Machine-learning estimates, not calculations

formula	case	theory	neutral complex dissociation energy [eV]
alpha-quartz SiO2	O at an interstitial site next to the Mg-on-Si substitution	ML-estimated HSE06	2.5